Machine-learning estimates, not calculations

compound  functional  remark  W_sep [J m-2]
Fm-3m Al(110) on P63/m LaBr3(10-10)  estimated r2SCAN+rVV10  this method failed a lab check: work of separation  0.29
Im-3m W(100) on Cmcm V2B3(111)  estimated r2SCAN+rVV10  -  5.1
Co(0001)/α-MoB-structured WB(112)  estimated r2SCAN+rVV10  this method has passed no lab check, and failed one on pairs that react  4.32
Sr(111)/TaN-terminated ε-Fe2N-structured Ta2N(10−11)  estimated r2SCAN+rVV10  this method has passed no lab check, and failed one on pairs that react  1.74
Fm-3m NbC(100) on P4/nmm BaHCl(001)  estimated r2SCAN+rVV10  this method failed a lab check: work of separation  0.51
Sr(111)/rhenium trioxide-structured ReO3(110)  estimated r2SCAN+rVV10  this method has passed no lab check, and failed one on pairs that react  2.59
P-6m2 WN(0001) on Pm-3m NbIr3(100)  estimated r2SCAN+rVV10  -  6.48
I4/m Nb4N5(001) on Pnma ZrGe(010)  estimated r2SCAN+rVV10  -  2.26
I41md TaAs(001) on R-3m BaTiF6(10-10)  estimated r2SCAN+rVV10  this method failed a lab check: work of separation  0.77
F-43m ZnS(100) on Fm-3m Cs2TeCl6(100)  estimated r2SCAN+rVV10  -  0.26
Pm-3m NbRh3(100) on I4/mmm Hf3Te2(001)  estimated r2SCAN+rVV10  -  1.93
P4/mbm Nb3Si2(111) on P63/mmc Ti3Al(10-10)  estimated r2SCAN+rVV10  -  4.27